{"formula": "tetragonal Sc-Co-Zn-Ga compound ScCo4ZnGa2", "sg": "I-4", "xc": "ML-r2SCAN meta-GGA", "ρλ product along the best axis [×10⁻¹⁶ Ω m²]": 18.4}
{"formula": "AgCu2Sn8", "sg": "C2/m", "xc": "ML-r2SCAN meta-GGA", "reflectance at a wavelength of 650 nm [%]": 79.9}
{"formula": "monoclinic lanthanum cobalt tin sulfide (La2CoSnS6)", "sg": "P21/c", "xc": "ML-r2SCAN+U", "widest phononic band gap [cm-1]": 3}
{"formula": "monoclinic La2Cu2Si2O9", "sg": "C2/m", "case": "temperature: 300 K", "xc": "ML-r2SCAN+U", "median heat-carrier speed [km/s]": 2.64}